* monoclinic BiGaSn₂P(001) slab (P2₁/m): ML-r²SCAN+rVV10 isotropic part of the surface stress tensor (positive for tension) 0.38 N/m
* MgNi27PbO45 (P-43m), (100) surface: ML-r2SCAN isotropic part of the surface stress tensor (positive for tension) 1.40 N/m
* Ba6Co5O15 (P1), (001) surface: ML-r²SCAN+U isotropic part of the surface stress tensor (positive for tension) 0.47 N/m
* tetragonal Sn₈Fe₃Mn(104) slab (P4/mmm): ML-r2SCAN isotropic part of the surface stress tensor (positive for tension) 0.68 N/m